| formula | symmetry | system | method | remark | result |
|---|---|---|---|---|---|
| Li2Ir | P-3m1 | (10-11) surface | ML-r2SCAN | - | vacuum work function 2.9 eV |
| P63/mmc AuSn(0001) on I41/amd ScPO4(110) | - | - | ML-r2SCAN+rVV10 with HSE06 band edges | this method failed a lab check | E_c − E_F at the interface 1.8 eV |
| junction between In0.6875Ga0.3125As and In0.125Al0.3125Ga0.5625As0.8125P0.1875 grown on InP(110) | - | - | ML-HSE06 + SOC | this method failed a lab check | conduction band offset ΔE_c (positive if lower in In0.6875Ga0.3125As) 0.4 eV |
| tetragonal VOF3 | No. 76 | - | ML-r2SCAN | - | estimated energy gap 3.6 eV |
| Au in Ru at 400 K | - | - | ML-r2SCAN | - | free energy of grain boundary segregation -0.7 eV |
| BaLaY3Si3O13 | P-1 | Al on Si's site | ML-r2SCAN with HSE06 band edges | further charges may be stable | (0/-) thermodynamic transition level above the valence band edge 1.1 eV |
| monoclinic Cs3K4LiO8 | No. 12 | - | ML-r2SCAN | - | static k value 10 |
| rhombohedral Zr5Sn2C3 | No. 166 | vacancy-mediated zirconium self-diffusion, path: the easiest | ML-r2SCAN on a learned potential's paths | - | migration energy 3.3 eV |
| amorphous La0.72Te0.15Nb0.08Ti0.05O1.68 | - | - | ML-r2SCAN with HSE06's shift | a learned potential made the glass; this method failed a lab check | estimated Tauc band gap 4.1 eV |
| trigonal Li3GdAs2 | No. 164 | - | ML-r2SCAN | - | m_e* 0.4 mₑ |
| TiMo on a-ZrO2 | - | - | ML-r2SCAN | a learned potential made the glass; this method failed a lab check | effective work function (EWF) 3.8 eV |
| Mo2N on AlGaN2(0001) | - | - | ML-r2SCAN | - | energy per unit interface area 1.3 J/m² |
| monoclinic Y3CuMg3 | No. 12 | (20-1) slab | an ML model of the study of adsorption in HSE06+D4 (starting from r2SCAN+rVV10's structures) | - | H adsorption energy (HSE06+D4) -1.0 eV |
| cubic ZnFe3N4 | No. 215 | - | ML-r2SCAN, from the Fermi surface | - | mean plasma frequency 2.0 eV |
| triclinic C10H16N2O8Pd | No. 1 | - | ML-r2SCAN+rVV10 | - | m_e* 12 mₑ |
| Ca6Ge8SbO24 | P-1 | - | ML-HSE06 | - | optical permittivity ε_opt 3.6 |
| Sn | I41/amd | dilute Mo solute | ML-r2SCAN | - | enthalpy of dissolution of the solute from its elemental form 2.2 eV |
| Y5IrPd4 | P4/mmm | (102) surface | ML-r2SCAN | - | vacuum work function 3.2 eV |
| TlErS2(0001)/rhombohedral BaTiO3(11-20) interface | - | - | ML-r2SCAN+rVV10 with HSE06 band edges | 4f levels left out | valence band offset ΔE_v (positive if lower in BaTiO3) 3.0 eV |
| monoclinic Ra3LaO4 | No. 12 | - | ML-r2SCAN | - | shear elastic modulus 37 GPa |
| Zn3Rh4 | R-3 | (3-2-12) surface | ML-r2SCAN+rVV10 | - | vacuum work function 4.9 eV |
| triclinic Y4MgCr3O12 | No. 2 | - | ML-PBEsol+U | - | optical permittivity ε_opt 6.2 |
| InTaO4(010) (wolframite structure)/TiAl(101) interface | - | - | ML-r2SCAN+rVV10 with HSE06 band edges | - | E_c − E_F at the interface 1.1 eV |
| cubic Mn4AlIr14RuPt2 | No. 216 | - | ML-r2SCAN | - | bulk elastic modulus 288 GPa |